# Values estimated by a neural network for possibly hypothetical materials (not first-principles results)

SnP3/ZnS(001) interface; ML-r2SCAN; interfacial energy: 0.75 J m⁻²
HfIr3/BP(110) interface; ML-r2SCAN; interfacial energy: 1.45 J m⁻²
ScAs/Cd2SeTe(001) interface; ML-r2SCAN; interfacial energy: 0.12 J m⁻²
HfSi/H-terminated diamond(100) interface; ML-r2SCAN; interfacial energy: 2.28 J m⁻²
VIr3/InAs(110) interface; ML-r2SCAN; interfacial energy: 1.31 J m⁻²
Au5Sn on O-terminated diamond(001); ML-r2SCAN; interfacial energy: -1.28 J m⁻²
Y on 3C-SiC(001); ML-r2SCAN; interfacial energy: 0.75 J m⁻²
MoNi3/AlGaN2(000-1) interface; ML-r2SCAN; interfacial energy: 2.35 J m⁻²
Sc3RuC4 on AlGaAs2(001); ML-r2SCAN; interfacial energy: -0.23 J m⁻²
YSn3 on diamond(001); ML-r2SCAN; interfacial energy: 3.84 J m⁻²
PtGe on AlGaAs2(110); ML-r2SCAN; interfacial energy: 0.64 J m⁻²
ScB12/InAs(110) interface; ML-r2SCAN; interfacial energy: 1.67 J m⁻²
Ti3Ir/Si(110) interface, with segregated Te; ML-r2SCAN; interfacial energy: 0.17 J m⁻²
MoNi3/CdS(10-10) interface; ML-r2SCAN; interfacial energy: 1.07 J m⁻²
LaPd3/Si(110) interface, with segregated Zr; ML-r2SCAN; interfacial energy: -0.28 J m⁻²
HfRh3/SiGe(100) interface; ML-r2SCAN; interfacial energy: -0.52 J m⁻²
Co/SiGe(110) interface; ML-r2SCAN; interfacial energy: 1.12 J m⁻²
NbB/ZnO(10-10) interface; ML-r2SCAN; interfacial energy: 1.21 J m⁻²
Hf3Ge2/Si(110) interface, with segregated Zn; ML-r2SCAN; interfacial energy: 0.71 J m⁻²
SrGe/ZnO(000-1) interface; ML-r2SCAN; interfacial energy: -1.95 J m⁻²
InP3/InAs(100) interface; ML-r2SCAN; interfacial energy: 0.77 J m⁻²
FeGe/Ge(111) interface; ML-r2SCAN; interfacial energy: 1.35 J m⁻²
Mo8P5/diamond(100) interface; ML-r2SCAN; interfacial energy: 4.23 J m⁻²
HfGe2 on AlGaSb2(001); ML-r2SCAN; interfacial energy: 0.55 J m⁻²